Source of all values: a machine-learned model estimating the named method's output, not calculations or measurements. Some random noise has been added.

The surrogate r²SCAN result for the segregation energy (final minus initial energy as the dopant leaves the semiconductor interior for the best interface site) of S substituting for Si at an interface site in the ZrIr2 (relaxed from COD 1522490)/Si(001) stack (remark: an idealized interface) is -2.3 eV.
The association energy (energy released on pairing, with all species neutral) obtained with surrogate HSE06 for an extra Mn atom on the monolayer with a single Na adatom as its nearest neighbour in ML WSe2 is 1.8 eV.
For reference, the surrogate HSE06 E_bind (neutral pair from neutral constituents, > 0 is attractive) for a nearest-neighbor Cd_Si–Fe_Ge pair in zinc-blende Si₀.₅Ge₀.₅ (ordered mixed crystal) is -0.1 eV.
At the surrogate r²SCAN level, the segregation energy (negative when the best interface site is more stable than a site inside the semiconductor) for the In-on-Ge substitution at the interface of Ge(110) with an overlayer of V3Ge (remark: an idealized interface) is about -0.84 eV.
